# Properties predicted by machine learning (not first-principles results)

Q: What does ML-r2SCAN+rVV10 give for Sr₃Pt₂P₄ (C2/m)?
A: The vibrational free energy (50 K) is 32.7 meV/atom.